compound	space group	theory	visible light transmittance of a 10 nm film [%]
Y3MgRh4	P4/mmm	ML-r2SCAN	40.3
MgRh4Zn8	I4/mmm	ML-r2SCAN	46.2
Ti6PtC4	R-3m	ML-r2SCAN	28.3
Pt2Zn3Ga	C2/m	ML-r2SCAN	31.7
Sn3SbAs2	I4/mmm	ML-r2SCAN	10.7
SrAg5Zn2	Immm	ML-r2SCAN	38.1
Sr3Al7BiTe3Rh6	R-3m	ML-r2SCAN	35.5
SrCu	Pm-3m	ML-r2SCAN	36.4
Co2RhPd	P4/mmm	ML-r2SCAN	17.8
Sn6ZnIn5	Cmmm	ML-r2SCAN	11.2
RhCGa	Amm2	ML-r2SCAN	31.8
Y2Rb2B2CN	P4mm	ML-r2SCAN	69.9
La5Pd2Al4	Pbam	ML-r2SCAN	22.9
Y2CSrAs4	P2/m	ML-r2SCAN	41.3
Ca4Zn	Pm-3m	ML-r2SCAN	62.7
ErZrIr2	Cmcm	ML-r2SCAN	25.3